Compound, Method, Remark, Electron barrier [eV]
amorphous Be0.9Ba0.1O0.86N0.1 on 4H-SiC, ML-r²SCAN with hybrid band edges, a learned potential made the glass; this method failed a lab check, 1.47